According to ML-r2SCAN, quasi-harmonic to first order, Pt4TlV2Zn (space group #99) has an α_V/3 at room temperature (r2SCAN) of 12 ppm/K.
At the ML-DFT (r2SCAN) level, a dilute La solute in Sb (space group I41/amd) shows a solution energy E_sol (elemental solute reference) of -2.1 eV.